Source of all values: a machine-learned model estimating the named method's output, not calculations or measurements. Some random noise has been added.

The estimated DFT-HSE06 result for the E_b (energy released on pairing) for neutral defects of a complex of Ca incorporated on the Ge sublattice and a Si vacancy defect in zinc-blende SiGe (ordered alloy phase) is 2.9 eV.
Estimated DFT-r2SCAN predicts the segregation energy (final minus initial energy as the dopant leaves the semiconductor interior for the best interface site) for phosphorus at a site normally held by Si at an interface site in the ZrGe2/SiGe (001) stack (remark: an idealized interface) to be -0.4 eV.
The estimated DFT-HSE06 functional places the E_b for neutral pair from neutral constituents (energy cost of separating the pair) for the Au_i–Cu_i pair in 2H-molybdenum disulfide (P63/mmc) at about 1.0 eV.
Result for Sb on Si's site next to interstitial Hf in zinc-blende SiGe (F-43m, an ordered alloy), estimated DFT-HSE06 level, association energy for neutral defects (> 0 is attractive): -0.20 eV.
Based on estimated r²SCAN+rVV10, the work of separation after relaxation for K (110) deposited over hydrogen at a dose of 9.0e14 cm^-2 on Ta2C (01-11) (remark: this method has passed no lab check, and failed one on pairs that react) is estimated at 1.3 J m-2.
